A fitted model's guesses for materials that may not exist

a cubic yttrium antimonide (100)/antifluorite dirhodium phosphide (100) junction, coincidence cell 3 was studied in ML-r²SCAN+rVV10 (remark: this method failed a lab check), where its ideal work of separation equals 3.04 J m⁻².

Within ML-hybrid DFT (HSE06), CdBa4Si3O12 (P6_3, hexagonal) is found to have a predicted E_gap of 2.89 eV.

Within ML-DFT (r2SCAN), Ti2Pd3 on InAlAs2(001) is found to have an interface energy per unit area of 0.41 J m⁻².

Within ML-r²SCAN+rVV10, F-43m GaP(110) on I-42d CuGaS2(101) (remark: this method failed a lab check) is found to have an ideal work of separation of 0.86 J m⁻².

Within ML-DFT (r2SCAN), the (10-11) surface of MgAuZn (P63/mmc) is found to have a WF of 3.99 eV.

Within ML-r²SCAN+rVV10, Ba2La4Sb3N2 (I4/mmm, tetragonal) is found to have a formation enthalpy of -1.39 eV/atom.

SrBi2PdO6 (Pmn2_1, orthorhombic) was studied in ML-DFT (r2SCAN), where its predicted E_gap equals 0.68 eV.

Within ML-hybrid DFT (HSE06), V_{Sr} in SrCa3Si2 (Cm, monoclinic) (remark: further charges may be stable) is found to have a trap level Et − Ev (−/0) of 0.10 eV.

Within ML-r²SCAN+D3, a-Te44Ga32Sb18S6 (remark: a learned potential made the glass) is found to have a ΔEf of -0.24 eV/atom.

YMg3AsP2 (10-11) (R-3m, rhombohedral) was studied in ML-r²SCAN+rVV10, where its IP equals 4.05 eV.

Within ML-r²SCAN+rVV10 with HSE06 band edges, a gold (111)/barium oxide (110) stack is found to have a ΦBn of 1.78 eV.

Y4Pt9Ag24 (1 -1 0) (P-1, triclinic) was studied in an ML model of the study of adsorption in HSE06 (starting from r²SCAN's structures), where its E_ads(H) from HSE06 equals -0.58 eV.

Within ML-r²SCAN+rVV10 with HSE06 band edges, ML tin monosulfide/zirconium silicon sulfide (remark: this method failed a lab check) is found to have a ΦBn of 1.63 eV.

Cs3Rh2Se4 (C2/c, monoclinic) was studied in ML-DFT (r2SCAN), where its low-frequency dielectric constant equals 11.3.

Al9B3N2O2 (R-3, rhombohedral) was studied in ML-DFT (r2SCAN), where its electrical resistivity at 300 K equals 28.8 uOhm cm.

a-Si0.36Y0.34B0.3O0.81N0.58 was studied in ML-r²SCAN+rVV10 (remark: a learned potential made the glass), where its Young modulus equals 108 GPa.

Within ML-r²SCAN+rVV10, Si3Te2Se (P-3m1) is found to have a formation enthalpy of 0.13 eV/atom.

Within ML-r²SCAN+rVV10, Cs2Ir(OH)6 (P-1, triclinic) is found to have a predicted E_gap of 0.61 eV.

The (30-31) surface of ScIr3B2 (P6/mmm) was studied in ML-DFT (r2SCAN), where its γ_surf equals 2.10 J m⁻².

Within ML-r²SCAN+U+rVV10 and HSE06, Bi2FeO(SeO3)2I3 (P2_1/m, monoclinic) is found to have a low-frequency dielectric constant of 23.8.

Al0.125Ga0.875P0.6875Sb0.3125/Ge on Si0.5Ge0.5(110) was studied in ML-HSE06+SOC (remark: this method failed a lab check), where its conduction band offset (Ge relative to Al0.125Ga0.875P0.6875Sb0.3125) equals -0.11 eV.

Within ML-r²SCAN+rVV10 with HSE06 band edges, orthorhombic thallium iodide (010) covered by half-Heusler HoAuSn (110) (remark: 4f levels left out) is found to have a valence band offset (HoAuSn relative to TlI) of 1.85 eV.

Within ML-hybrid DFT (HSE06), Hf4Ce3PuC8 (R-3m, rhombohedral) is found to have a predicted E_gap of 0.00 eV.

Within ML-hybrid DFT (HSE06), Te_{Zn} in ZnGa2Te4 (I-4, tetragonal) (remark: further charges may be stable) is found to have a trap level Et − Ev (−/0) of 1.29 eV.

a-La0.92Si0.08O1.08N0.31 was studied in ML-r²SCAN+rVV10 (remark: a learned potential made the glass), where its Young modulus equals 74 GPa.

CdHgGe4P4 (Pnnm, orthorhombic) was studied in ML-r²SCAN+rVV10, where its formation enthalpy equals -0.03 eV/atom.

an a-Si0.6Al0.4O1.8/ML tungsten disulfide stack was studied in ML-r²SCAN with hybrid band edges (remark: a learned potential made the glass; this method failed a lab check), where its conduction band discontinuity (Si0.6Al0.4O1.8 relative to WS2) equals 2.34 eV.

Within ML-r²SCAN+rVV10, CsKZnI4 (P1, triclinic) is found to have a G-modulus of 4.52 GPa.

Ba5V3O12F (P-1) was studied in ML-DFT (r2SCAN), where its electronic dielectric constant equals 3.32.

crystalline Zr3Mg on amorphous ZrO2 with 4.5 O/nm² between them was studied in ML-DFT (r2SCAN) (remark: a learned potential made the glass), where its unrelaxed Wad equals 3.66 J m⁻².

TaFe3Ni12 (P4/mmm, tetragonal) was studied in ML-DFT (r2SCAN), where its K0 equals 218 GPa.

Within ML-hybrid DFT (HSE06), a-SrO–Sc2O3–SiO2–TiO2 (60.9 mol% SrO, 24.2 mol% Sc2O3, 8.7 mol% SiO2, 6.2 mol% TiO2) (remark: a learned potential made the glass) is found to have a predicted band gap including tail states of 4.67 eV.